Ta host with O solute at T = 500 K by ML-DFT (r2SCAN) → Gibbs energy of GB segregation -1.40 eV
Ni host with Bi solute at T = 700 K by ML-DFT (r2SCAN) → Gibbs energy of GB segregation -1.15 eV
Ti host with Mg solute at T = 600 K by ML-DFT (r2SCAN) → Gibbs energy of GB segregation -0.17 eV
Mo host with Ba solute at T = 450 K by ML-DFT (r2SCAN) → Gibbs energy of GB segregation -2.56 eV
Pd host with C solute at T = 450 K by ML-DFT (r2SCAN) → Gibbs energy of GB segregation -0.29 eV
Pd host with C solute at T = 600 K by ML-DFT (r2SCAN) → Gibbs energy of GB segregation -0.25 eV
Al host with Tc solute at T = 850 K by ML-DFT (r2SCAN) → Gibbs energy of GB segregation -0.27 eV
Cu host with O solute at T = 700 K by ML-DFT (r2SCAN) → Gibbs energy of GB segregation -0.82 eV
Al host with I solute at T = 800 K by ML-DFT (r2SCAN) → Gibbs energy of GB segregation -1.76 eV
O in Rh at 700 K by ML-DFT (r2SCAN) → Gibbs energy of GB segregation -1.15 eV
Al host with Tl solute at T = 900 K by ML-DFT (r2SCAN) → Gibbs energy of GB segregation -0.73 eV
Pt host with Co solute at T = 600 K by ML-DFT (r2SCAN) → Gibbs energy of GB segregation 0.05 eV
Zn in Rh at 550 K by ML-DFT (r2SCAN) → Gibbs energy of GB segregation -0.24 eV
rhodium in hexagonal close-packed cobalt at 550 K by ML-DFT (r2SCAN) → Gibbs energy of GB segregation -0.19 eV
Fe in Ag at 900 K by ML-DFT (r2SCAN) → Gibbs energy of GB segregation -0.10 eV
molybdenum in hexagonal close-packed cobalt at 900 K by ML-DFT (r2SCAN) → Gibbs energy of GB segregation -0.25 eV